{"formula": "ErLaSi4", "sg": "Pbam, #55", "xc": "ML-DFT (r2SCAN)", "Debye temperature [K]": 328}
{"formula": "LaZn2Al10", "sg": "Cmcm", "xc": "ML-DFT (r2SCAN)", "Debye temperature [K]": 383}
{"formula": "Na3Sr2B6O12F", "sg": "P63/m, #176", "xc": "ML-DFT (r2SCAN)", "Debye temperature [K]": 405}
{"formula": "Mg4Pt2Cd", "sg": "C2/m", "xc": "ML-DFT (r2SCAN)", "Debye temperature [K]": 242}